According to ML-DFT-r2SCAN, a Re3Fe/a-HfO2 stack (remark: a learned potential made the glass) has an unrelaxed W_sep of 2.7 J m⁻².

At the ML-DFT-r2SCAN level, an Y3Ru/a-Al2O3 stack (remark: a learned potential made the glass) shows an unrelaxed W_sep of 3.3 J m⁻².

According to ML-DFT-r2SCAN, a crystalline NiGa/a-HfO2 stack (remark: a learned potential made the glass) has an unrelaxed W_sep of 0.9 J m⁻².

At the ML-DFT-r2SCAN level, a crystalline IrMoN2/a-HfO2 stack, interfacial oxygen 2 nm⁻² (remark: a learned potential made the glass) shows an unrelaxed W_sep of 3.0 J m⁻².

According to ML-DFT-r2SCAN, Ni3Ru on amorphous Al2O3 with 4.5 O/nm² between them (remark: a learned potential made the glass) has an unrelaxed W_sep of 2.0 J m⁻².

According to ML-DFT-r2SCAN, a crystalline Ru3Nb/a-Al2O3 stack (remark: a learned potential made the glass) has an unrelaxed W_sep of 2.3 J m⁻².

At the ML-DFT-r2SCAN level, a crystalline Mo3YC4/a-ZrO2 stack (remark: a learned potential made the glass) shows an unrelaxed W_sep of 2.8 J m⁻².

According to ML-DFT-r2SCAN, a crystalline TaZrC2/a-Al2O3 stack (remark: a learned potential made the glass) has an unrelaxed W_sep of 1.4 J m⁻².

At the ML-DFT-r2SCAN level, Hf3Fe on amorphous Al2O3 (remark: a learned potential made the glass) shows an unrelaxed W_sep of 3.6 J m⁻².

According to ML-DFT-r2SCAN, an Au3V/a-HfO2 stack (remark: a learned potential made the glass) has an unrelaxed W_sep of 1.3 J m⁻².

According to ML-DFT-r2SCAN, Mg3Ti on amorphous ZrO2 with 4.5 O/nm² between them (remark: a learned potential made the glass) has an unrelaxed W_sep of 3.3 J m⁻².

According to ML-DFT-r2SCAN, a Sn3Ir/a-Al2O3 stack (remark: a learned potential made the glass) has an unrelaxed W_sep of 0.4 J m⁻².

According to ML-DFT-r2SCAN, crystalline PtW on amorphous ZrO2 with 4.5 O/nm² between them (remark: a learned potential made the glass) has an unrelaxed W_sep of 3.1 J m⁻².

At the ML-DFT-r2SCAN level, a MoSi/a-ZrO2 stack (remark: a learned potential made the glass) shows an unrelaxed W_sep of 1.6 J m⁻².

According to ML-DFT-r2SCAN, a largely disordered CrMg/a-HfO2 stack, interfacial oxygen 7 nm⁻² (remark: a learned potential made the glass) has an unrelaxed W_sep of 3.3 J m⁻².

According to ML-DFT-r2SCAN, a lanthanum/a-SiO2 stack (remark: a learned potential made the glass) has an unrelaxed W_sep of 3.0 J m⁻².

According to ML-DFT-r2SCAN, a crystalline Hf3TaC4/a-SiO2 stack (remark: a learned potential made the glass) has an unrelaxed W_sep of 1.0 J m⁻².

At the ML-DFT-r2SCAN level, a VTi/a-Al2O3 stack (remark: a learned potential made the glass) shows an unrelaxed W_sep of 3.8 J m⁻².

At the ML-DFT-r2SCAN level, a crystalline CuNb/a-Al2O3 stack (remark: a learned potential made the glass) shows an unrelaxed W_sep of 2.6 J m⁻².

According to ML-DFT-r2SCAN, CoRh on amorphous ZrO2 (remark: a learned potential made the glass) has an unrelaxed W_sep of 1.8 J m⁻².

At the ML-DFT-r2SCAN level, a crystalline YZrN2/a-Al2O3 stack, interfacial oxygen 7 nm⁻² (remark: a learned potential made the glass) shows an unrelaxed W_sep of 3.4 J m⁻².

According to ML-DFT-r2SCAN, Bi on amorphous ZrO2 (remark: a learned potential made the glass) has an unrelaxed W_sep of 0.2 J m⁻².

According to ML-DFT-r2SCAN, largely disordered HfPt on amorphous ZrO2 with 4.5 O/nm² between them (remark: a learned potential made the glass) has an unrelaxed W_sep of 4.6 J m⁻².

According to ML-DFT-r2SCAN, a CaTi/a-HfO2 stack, interfacial oxygen 7 nm⁻² (remark: a learned potential made the glass) has an unrelaxed W_sep of 3.2 J m⁻².

According to ML-DFT-r2SCAN, a Pb3Ir/a-HfO2 stack (remark: a learned potential made the glass) has an unrelaxed W_sep of 0.2 J m⁻².

According to ML-DFT-r2SCAN, Sc3Pt on amorphous ZrO2 with 7 O/nm² between them (remark: a learned potential made the glass) has an unrelaxed W_sep of 4.1 J m⁻².

According to ML-DFT-r2SCAN, a crystalline Zr3Mg/a-ZrO2 stack (remark: a learned potential made the glass) has an unrelaxed W_sep of 3.9 J m⁻².

At the ML-DFT-r2SCAN level, Fe3Ni on amorphous ZrO2 (remark: a learned potential made the glass) shows an unrelaxed W_sep of 2.1 J m⁻².

According to ML-DFT-r2SCAN, a Ta3Re/a-ZrO2 stack, interfacial oxygen 7 nm⁻² (remark: a learned potential made the glass) has an unrelaxed W_sep of 3.3 J m⁻².

At the ML-DFT-r2SCAN level, Au3Be on amorphous Al2O3 (remark: a learned potential made the glass) shows an unrelaxed W_sep of 1.5 J m⁻².

According to ML-DFT-r2SCAN, Mg3La on amorphous Al2O3 (remark: a learned potential made the glass) has an unrelaxed W_sep of 2.0 J m⁻².

At the ML-DFT-r2SCAN level, a barium monosilicide/a-HfSiO4 stack (remark: a learned potential made the glass) shows an unrelaxed W_sep of 2.0 J m⁻².